ML-r2SCAN meta-GGA predicts that Cs2YBiTe [Pbcm] has an average lattice thermal conductivity κL at 300 K without isotope scattering (Boltzmann transport equation, r2SCAN) of 0.44 W/m·K.
ML-r2SCAN+rVV10 predicts that bilayer YI3 (remark: this method failed a lab check) has an ideal work of separation of 0.171 J/m2.
ML-HSE06 hybrid DFT gives Ca2ZnAsN [P2_1/m] an estimated band gap of 1.53 eV.
ML-r2SCAN+rVV10 predicts that a neutral vacant Hg site (Va_Hg) in PtHg7As16 [P-1] (Hg-rich limit) has an E_form of 0.73 eV.
ML-r2SCAN+rVV10 with HSE06 band edges gives a Fdd2 Au2O3(010)/I-42d CuGaS2(110) heterostructure a barrier height for holes going from Au2O3 to CuGaS2 of -0.60 eV.
ML-r2SCAN meta-GGA gives Ge(001) contacted by Mo3Si an interfacial energy per unit area (γ_int) of 1.52 J/m2.
ML-r2SCAN meta-GGA gives Sb5Ir4Pt [P4/mmm] an estimated band gap of 0.00 eV.
ML-r2SCAN meta-GGA predicts that ScRuAl [Imma] has a bulk modulus of 143 GPa.